Estimated by a model fitted to DFT

| formula | functional | remark | W$_{sep}$ [J m-2] |
|---|---|---|---|
| Pnma Pd$_3$B(001) deposited on I4/m Hf$_5$Te$_4$(110) | ML-estimated r2SCAN+rVV10 | - | 2 |
| Cu(001) on V-ended V3Si(111) (A15 structure) | ML-estimated r2SCAN+rVV10 | this method has passed no lab check, and failed one on pairs that react | 3.55 |
| Fd$\bar{3}$m LaPt$_2$(111) deposited on P$\bar{3}$1m BaSb$_2$O$_6$(11$\bar{2}$0) | ML-estimated r2SCAN+rVV10 | this method failed a lab check: work of separation | 3.42 |
| I4/m Nb5Se4(110) on Pm-3m SrTl(110) | ML-estimated r2SCAN+rVV10 | - | 1.13 |
| Fddd TiSi2(010) on P4/mbm Hf3Si2(100) | ML-estimated r2SCAN+rVV10 | - | 3.68 |
| Fm$\bar{3}$m Co$_2$FeAl(110) deposited on Fddd TiSi$_2$(001) | ML-estimated r2SCAN+rVV10 | - | 3.91 |
| I4/mmm Gd$_2$BiO$_2$(103) deposited on Fm$\bar{3}$m Co$_2$MnGa(110) | ML-estimated r2SCAN+rVV10 | - | 1.77 |
| Fm$\bar{3}$m NdS(100) deposited on Fm$\bar{3}$m TiN(100) | ML-estimated r2SCAN+rVV10 | - | 0.98 |
| P63/mmc Zr3Al3C5(0001) on Fddd RuAl2(111) | ML-estimated r2SCAN+rVV10 | this method failed a lab check: work of separation | 2.5 |
| interface between TiN(001) and orthorhombic perovskite-type NaTaO$_3$(010) | ML-estimated r2SCAN+rVV10 | this method failed a lab check: a work of adhesion's change between two substrates | 1.14 |
| P6/mmm LaGa$_2$(0001) deposited on Cmc2$_1$ Si$_2$N$_2$O(100) | ML-estimated r2SCAN+rVV10 | this method failed a lab check: work of separation | 4.01 |
| P6$_3$/mmc MoSe$_2$(0001) deposited on Fm$\bar{3}$m CdF$_2$(111) | ML-estimated r2SCAN+rVV10 | - | 0.33 |
| Fm-3m TaN(100) on Fd-3m Pd13Te3(100) | ML-estimated r2SCAN+rVV10 | - | 2.57 |
| Pm$\bar{3}$m MgAg(110) deposited on I$\bar{4}$ Ti$_3$Ge(110) | ML-estimated r2SCAN+rVV10 | - | 2.1 |
| Pbam Ru5Si3(100) on Cmmm BiTi8O7(010) | ML-estimated r2SCAN+rVV10 | - | 3.23 |
| Pm-3m RbAu(110) on F-43m CuI(100) | ML-estimated r2SCAN+rVV10 | - | 0.66 |
| Cmcm YGe(010) deposited on Cmcm Pd$_3$Te$_2$(110) | ML-estimated r2SCAN+rVV10 | - | 2.44 |
| F$\bar{4}$3m SiC(110) deposited on R$\bar{3}$m Bi$_2$Te$_3$(0001) | ML-estimated r2SCAN+rVV10 | - | 0.53 |
| I-42d CuPN2(101) on Pnma GeSe(100) | ML-estimated r2SCAN+rVV10 | - | 0.97 |
| P$\bar{6}$m2 NbN(10$\bar{1}$0) deposited on P$\bar{4}$2$_1$c Pd$_4$S(001) | ML-estimated r2SCAN+rVV10 | - | 1.97 |
| P6/mmm LaGa$_2$(10$\bar{1}$2) deposited on I4/mmm SrGa$_4$(112) | ML-estimated r2SCAN+rVV10 | - | 1.7 |
| Pm$\bar{3}$m YbIn(100) deposited on Fm$\bar{3}$m ZrB$_{12}$(100) | ML-estimated r2SCAN+rVV10 | - | 2.94 |
| Pnma SrSnO3(001) on F-43m BAs(110) | ML-estimated r2SCAN+rVV10 | - | 2.11 |
| P42/mnm GeO2(100) on P-31m SrSb2O6(10-11) | ML-estimated r2SCAN+rVV10 | - | 0.82 |
| P$\bar{6}$m2 MoC(10$\bar{1}$0) deposited on I$\bar{4}$2m Cu$_2$CdSiTe$_4$(001) | ML-estimated r2SCAN+rVV10 | this method failed a lab check: work of separation | 1.13 |
| Fm-3m YSe(100) on Fm-3m Ca(111) | ML-estimated r2SCAN+rVV10 | - | 0.83 |
| Im-3m Mo(110) on Fm-3m Th(111) | ML-estimated r2SCAN+rVV10 | - | 3.6 |
| Fm-3m YSe(100) on Pm-3m PaIr3(111) | ML-estimated r2SCAN+rVV10 | - | 2.53 |
| P2$_1$2$_1$2 Pd$_7$Se$_4$(010) deposited on P6$_3$/mmc Ru(10$\bar{1}$0) | ML-estimated r2SCAN+rVV10 | - | 3.29 |
| P4132 Ta3Al2C(100) on Pm-3m NdZn(100) | ML-estimated r2SCAN+rVV10 | - | 3.45 |
| P63/mmc Zr(10-10) on P42/mnm TiO2(101) | ML-estimated r2SCAN+rVV10 | this method failed a lab check: work of separation | 3.33 |
| R-3m RbHoS2(0001) on P4/nmm PrOCl(001) | ML-estimated r2SCAN+rVV10 | - | 0.16 |